{"compound": "monoclinic Ga2Be2FeGe2O10", "space_group": "No. 14", "method": "ML-HSE", "estimated smallest valence-to-conduction band separation at the same k-point [eV]": 2.77}
{"compound": "rhombohedral K6SnBr8", "space_group": "No. 148", "method": "ML-r²SCAN+rVV10", "estimated minimum direct band gap with spin-orbit coupling [eV]": 3.69}